# Neural-network predictions for possibly hypothetical materials

We ran ML-r2SCAN+rVV10 on the (101) surface of KBa4Sr3Bi3Se3 (space group P21/m) and found that its surface formation energy is 0.54 J m⁻².
We ran ML-r2SCAN+rVV10 on IrGe4(0001)/AgCuS(110), fit 2 (remark: this method failed a lab check) and found that its ideal work of separation (W_sep) is 1.41 J m⁻².
We ran ML-r²SCAN on Hg/La site exchange in LaHg (space group C2/m) (charge: 0) and found that its energy cost of swapping two nearby atoms is 1.54 eV.
We ran ML-r²SCAN on amorphous HfO2–SnO2 (63 mol% HfO2, 37 mol% SnO2) (remark: a learned potential made the glass) and found that its static relative permittivity is 17.1.
We ran ML-r2SCAN+rVV10 with HSE06 band edges on the Sr-terminated SrSnO3(010) (orthorhombic perovskite type)–CuZn(110) interface and found that its Schottky barrier to the conduction band is 0.63 eV.
When the Nb3Sn/β-Ga2O3(001) interface is calculated with ML-r2SCAN with HSE06 band edges (remark: this method failed a lab check), the Schottky barrier to the conduction band is 0.20 eV.
When a fluorine substitutional on oxygen in orthorhombic CaBi2Ta2O9 (optimal growth conditions for forming the defect) is calculated with ML-r2SCAN with HSE06 band edges (remark: further charges may be stable), the defect formation energy with EF halfway between the VBM and CBM is -0.39 eV.
We ran ML-r2SCAN+U on Ti2TaO6 (space group P1) (temp. 300 K) and found that its κ_lat without phonon-isotope scattering is 6.8 W/mK.
We ran ML-HSE06 on the (01-12) surface of AlSiAs (space group P3m1) (from the bulk band edges) and found that its E_vac − E_VBM is 5.45 eV.
We ran ML-r²SCAN on the Ba5Eu5Mn4O24 (20-1) surface (space group C2/m) and found that its work function φ is 4.50 eV.
We ran ML-DD-RSH-CAM on Tm on Dy's site in NaDySe2 (space group R-3m) (remark: further charges may be stable; 4f levels left out) and found that its donor level (+1/0) above Ev is 0.09 eV.
We ran ML-r2SCAN+rVV10 on the ZrI4 bilayer (remark: this method failed a lab check) and found that its work of adhesion (Wad) is 0.201 J m⁻².
When amorphous Al0.47Zr0.41Si0.12O0.88N0.59 is calculated with ML-r2SCAN with HSE06's shift (remark: a learned potential made the glass; this method failed a lab check), the estimated Tauc gap is 3.72 eV.
We ran ML-HSE06 on amorphous Si0.53Mg0.47O1.08N0.3 (remark: a learned potential made the glass) and found that its estimated band gap (tail states included) is 4.33 eV.
When Pm-3m LuPd(100) on Cmc21 BaZnF4(010) is calculated with ML-r2SCAN+rVV10 (remark: this method failed a lab check), the ideal work of separation (W_sep) is 1.17 J m⁻².
When AlCO4 (space group P-3) is calculated with ML-r²SCAN, the static relative permittivity is 4.48.
We ran ML-r²SCAN on Hf3TiN (space group R-3m) and found that its compression modulus is 142 GPa.
We ran ML-r²SCAN on Hg2CdS3 (space group C2) and found that its static relative permittivity is 13.5.
We ran ML-HSE06 on Sc2AlBr9 (space group P-3m1) and found that its high-frequency dielectric constant ε∞ is 3.39.
We ran ML-r2SCANh on Al2Lu4O9 (space group P2_1) and found that its high-frequency dielectric constant ε∞ is 3.38.
When Na5Zr2F13 (space group C2/m) is calculated with ML-r2SCAN+rVV10, the compression modulus is 51.4 GPa.
When the BaTiO3/PbTiO3 heterojunction on a (001) GdScO3 substrate is calculated with an ML model of a dielectric-dependent hybrid+SOC (remark: this method failed a lab check), the hole barrier from BaTiO3 into PbTiO3 is -0.86 eV.
When migration of the copper interstitial in BaCuScTe2Se (space group Cmcm) (ion charge: 1, path: the easiest) is calculated with ML-r2SCAN+rVV10 on a learned potential's paths, the migration energy is 0.47 eV.
We ran an ML model of the study of a defect (r2SCAN+rVV10, against HSE06's band edges, with one trapped carrier's self-interaction removed) on a nitrogen substitutional on sulfur in MgBa3S4 (space group P-43m) (remark: further charges may be stable) and found that its ΔEf of the defect at midgap under optimal growth conditions for its formation is 2.24 eV.
When a neutral molybdenum-site vacancy in MoFe6Sn4 (space group I4_1md) (Mo-rich) is calculated with ML-r²SCAN, the E_form is 0.27 eV.
We ran ML-r2SCAN+rVV10 on the MgSb2 (111) surface (space group I4_122) and found that its surface formation energy is 0.55 J m⁻².
We ran ML-r2SCAN+rVV10 with HSE06 band edges on the CaF2(110) (fluorite type)–Bi(0001) interface and found that its Schottky barrier to the conduction band is 4.99 eV.
When the (100) surface of Ba2HfF8 (space group Pnma) (from the bulk band edges) is calculated with ML-HSE06, the E_vac − E_VBM is 9.11 eV.
We ran ML-r²SCAN on Cr4Ni3CuSi16 (space group P4/mmm) and found that its estimated bandgap energy is 0.00 eV.
When BaInP (space group P3m1) is calculated with ML-r2SCAN+rVV10, the estimated bandgap energy is 0.67 eV.
When K2In2HfSe6 (space group C2/m) is calculated with ML-r2SCAN+rVV10, the electron effective mass m* is 0.57 m0.
We ran ML-r²SCAN on Mn3Pt on amorphous HfO2 (remark: a learned potential made the glass) and found that its unrelaxed W_sep is 2.38 J m⁻².